These calculated values have been blurred a little, so none is exact

Calculations on a vacant O site adjacent to Al on the Ge site in α-quartz germanium dioxide with approximate HSE06 yield a transition level ε(−1/0) measured down from the CBM of 1.23 eV. Calculations on Pt on Si's site next to interstitial C in diamond cubic Si (Fd-3m) with approximate HSE06 (remark: Pt_Si–C_i(0) can rearrange into a lower defect; the host may rearrange around Pt_Si–C_i(0); Pt_Si–C_i can rearrange into a lower defect) yield a transition level ε(0/+1) measured down from the CBM of 0.96 eV. Calculations on Mg on the Hf site adjacent to Mg on the Hf site in baddeleyite-type hafnium oxide with approximate HSE06 (remark: the host may rearrange around Mg_Hf–Mg_Hf(-1)) yield a transition level ε(−2/−1) measured down from the CBM of 4.25 eV.